BaYAgSe2O (Cmcm) / ML-r2SCAN+rVV10 / hole eff. mass 0.76 m₀
TaCoGe (F4̄3m) / ML-DFT (r2SCAN) / r2SCAN high-frequency relative permittivity 18.2
YbAgSn (P6₃mc) / ML-DFT (r2SCAN) / formation energy -0.59 eV atom⁻¹
Ca₅Tl₅Bi (P6̄m2) / ML-DFT (r2SCAN) / free-carrier plasma frequency 2.10 eV